Surrogate-model predictions for real and hypothetical materials (not simulated directly):

- Rb2Ti2Si4O13 (P-1): ML-DFT-HSE06 refractive index 1.73
- Pd2Rh8Sb (C2/m): ML-DFT-r2SCAN interband ε2 (1.25 eV) 62